Bi(0001)/single-layer GaSe by ML-r2SCAN+rVV10 → unrelaxed work of adhesion 0.23 J m⁻²